Surrogate-model predictions

[ML-r2SCAN+rVV10] indium bismuthide (001) (P4/nmm) on a tantalum dioxide (100) (P42/mnm) substrate: work of separation = 0.66 J/m²
[ML-r2SCAN+rVV10] gold(111) coating on aluminum nitride (10−10) (remark: this method failed its lab check): work of separation = 1.88 J/m²
[ML-r2SCAN+rVV10] Ccce AuSn4(010) on P42/mnm MgSb2O6(100) (remark: this method failed a lab check: work of separation): work of separation = 1.1 J/m²
[ML-r2SCAN+rVV10] Ta2Se3(10-1) (P21/m) on a chromium monoboride (111) (Cmcm) substrate: work of separation = 1.03 J/m²
[ML-r2SCAN+rVV10] copper(001) coating on baddeleyite-structured hafnium oxide (111) (remark: this method failed a lab check: a work of adhesion's change between two substrates): work of separation = 1.07 J/m²
[ML-r2SCAN+rVV10] titanium monosilicide (210) (Pnma) on a Mo3Ge(100) (Pm-3n) substrate: work of separation = 4.07 J/m²
[ML-r2SCAN+rVV10] Fm-3m HoTe(100) on Fm-3m YSb(100): work of separation = 1.24 J/m²
[ML-r2SCAN+rVV10] HoTl(111) (Pm-3m) on a 4H silicon carbide (0001)A substrate (remark: this method failed a lab check: work of separation): work of separation = 3.74 J/m²
[ML-r2SCAN+rVV10] zirconium monosilicide (001) (Cmcm) on a tantalum oxynitride (111) (P21/c) substrate (remark: this method failed a lab check: work of separation): work of separation = 1.95 J/m²
[ML-r2SCAN+rVV10] titanium aluminide (001) (P4/mmm) on a dimolybdenum nitride (101) (I41/amd) substrate: work of separation = 4.7 J/m²
[ML-r2SCAN+rVV10] cobalt monogermanide (100) (C2/m) on a hafnium nitride (100) (Fm-3m) substrate: work of separation = 2.41 J/m²
[ML-r2SCAN+rVV10] YZn(111) (Pm-3m) on a BaMg2P2(0001) (P-3m1) substrate (remark: this method failed a lab check: work of separation): work of separation = 1.59 J/m²
[ML-r2SCAN+rVV10] silver(111) (Fm-3m) on a platinum silicide (101) (Pnma) substrate: work of separation = 2.2 J/m²
[ML-r2SCAN+rVV10] VTc(110) (Pm-3m) on a silver gallium sulfide (101) (I-42d) substrate (remark: this method failed a lab check: work of separation): work of separation = 2.47 J/m²
[ML-r2SCAN+rVV10] HfRu(100) (Pm-3m) on a rhodium silicide (100) (P213) substrate: work of separation = 4.43 J/m²
[ML-r2SCAN+rVV10] scandium monosilicide (010) (Cmcm) on a praseodymium oxysulfide (01-11) (P-3m1) substrate (remark: this method failed a lab check: work of separation): work of separation = 1.31 J/m²
[ML-r2SCAN+rVV10] TaRu(110) (P4/mmm) on a Ba2ZrO4(110) (I4/mmm) substrate (remark: this method failed a lab check: work of separation): work of separation = 1.86 J/m²
[ML-r2SCAN+rVV10] yttrium disilicide (001) (I41/amd) on a lanthanum dihydride (110) (Fm-3m) substrate: work of separation = 1.53 J/m²
[ML-r2SCAN+rVV10] P4/mmm TaRu(110) on P21/c Pd7Se2(001): work of separation = 4.01 J/m²
[ML-r2SCAN+rVV10] TbMg(100) (Pm-3m) on a hafnium triselenide (101) (P21/m) substrate (remark: this method failed a lab check: work of separation): work of separation = 3.45 J/m²
[ML-r2SCAN+rVV10] Ti2GaN(0001) (P63/mmc) on a lithium(100) (Im-3m) substrate: work of separation = 2.01 J/m²
[ML-r2SCAN+rVV10] LaRu2(111) (Fd-3m) on a cadmium telluride (100) (F-43m) substrate (remark: this method failed a lab check: work of separation): work of separation = 1.93 J/m²
[ML-r2SCAN+rVV10] dimolybdenum carbide (111) (Pbcn) on a rhodium(111) (Fm-3m) substrate: work of separation = 4.49 J/m²
[ML-r2SCAN+rVV10] Zr9S2(001) (I41/amd) on a PdCoO2(01-15) (R-3m) substrate: work of separation = 4.87 J/m²
[ML-r2SCAN+rVV10] nickel(100) (Fm-3m) on a silver zinc tin sulfide (001) (I-42m) substrate (remark: this method failed a lab check: work of separation): work of separation = 2.3 J/m²
[ML-r2SCAN+rVV10] tantalum digermanide (0001) (P6222) on a selenium dioxide (100) (P42/mbc) substrate (remark: this method failed a lab check: work of separation): work of separation = 1.37 J/m²
[ML-r2SCAN+rVV10] VNi3(001) (I4/mmm) on a potassium hexachloroplatinate (100) (Fm-3m) substrate (remark: this method failed a lab check: work of separation): work of separation = 0.72 J/m²
[ML-r2SCAN+rVV10] lanthanum dihydride (110) (Fm-3m) on an Al5C3N(0001) (P63/mmc) substrate (remark: this method failed a lab check: work of separation): work of separation = 1.04 J/m²
[ML-r2SCAN+rVV10] Pt5Se4(001) (P21/c) on a tungsten monoboride (001) (I41/amd) substrate: work of separation = 1.95 J/m²
[ML-r2SCAN+rVV10] potassium aurate (001) (Pmmm) on a NaInSe2(01-12) (R-3m) substrate: work of separation = 0.28 J/m²
[ML-r2SCAN+rVV10] InGaO3(11-20) (P63/mmc) on a barium calcium tungstate (110) (I4/m) substrate: work of separation = 2.05 J/m²
[ML-r2SCAN+rVV10] Fddd Ag2SeO4(001) on I41/a SrAu2O4(100): work of separation = 1.58 J/m²